Surrogate-model predictions

[estimated r²SCAN+rVV10] ZrAl₃ (001) on a La₂O₂S (01-11) substrate (remark: this method failed a lab check: work of separation): work of separation (WoS) = 1.23 J/m²
[estimated r²SCAN+rVV10] P6/mmm YSi2(11-20) on Pnma BaH2(001) (remark: this method failed a lab check: work of separation): work of separation (WoS) = 0.95 J/m²
[estimated r²SCAN+rVV10] P63/mcm Y5Ge3(10-10) on Im-3m Fe(110): work of separation (WoS) = 3.33 J/m²
[estimated r²SCAN+rVV10] Rh (110) on a GaS (0001) substrate (remark: this method failed a lab check: work of separation): work of separation (WoS) = 1.26 J/m²
[estimated r²SCAN+rVV10] Fm-3m CoSi2(111) on Pm-3m YAg(111): work of separation (WoS) = 2.78 J/m²
[estimated r²SCAN+rVV10] PtSi (011) on a LaSn₃ (111) substrate: work of separation (WoS) = 1.88 J/m²
[estimated r²SCAN+rVV10] ScAl₃ (110) on a NdRhO₃ (001) substrate (remark: this method failed a lab check: work of separation): work of separation (WoS) = 4.47 J/m²
[estimated r²SCAN+rVV10] K₂PdCl₆ (111) on a CaAgP (0001) substrate: work of separation (WoS) = 1.45 J/m²
[estimated r²SCAN+rVV10] P4/mmm FePt(001) on P63mc GaN(10-10) (remark: this method failed a lab check: work of separation): work of separation (WoS) = 2.61 J/m²
[estimated r²SCAN+rVV10] NbIr (101) on a BeSiN₂ (100) substrate (remark: this method failed a lab check: work of separation): work of separation (WoS) = 3.99 J/m²
[estimated r²SCAN+rVV10] Ti₃B₄ (001) on a PtS (110) substrate (remark: this method failed a lab check: work of separation): work of separation (WoS) = 3.81 J/m²
[estimated r²SCAN+rVV10] P4/nmm PaAs2(001) on R-3 NaBiO3(0001) (remark: this method failed a lab check: work of separation): work of separation (WoS) = 4.62 J/m²